Estimates, from a fitted model

Columns: ML-estimated elastic modulus [GPa]; ML-estimated formation enthalpy [eV/atom]; ML-estimated volume per atom [Å³ per atom]
La2Na13 = 7.6 0.03 40.3
NaC6 = 190 0.03 10.43
Al3Nd4GdS12 = 90 -1.99 21.4
Ti0.342Au0.018Ta0.43V0.21C = 490 -0.77 10.48
Mg1.07Al0.84Ga1.1O4 = 250 -2.94 9.86
Ba6B8FeSi2 = 90 -0.35 20.5
SbPCo = 230 -0.33 16.32
Cr0.97Zr2.03 (Fd-3m) = 76 -0.05 19.37